Machine-learning estimates, not calculations

Compound	Theory	Work of interfacial separation [J m-2]
film of cubic KBr(100) on rhombohedral MgCN2(01-12)	ML-estimated r²SCAN+rVV10	0.27